Crystal, Symmetry, Method, Real part of the dielectric function at 633 nm
SeCaZn₃, "Cmcm, no. 63", ML-r2SCAN, -3.9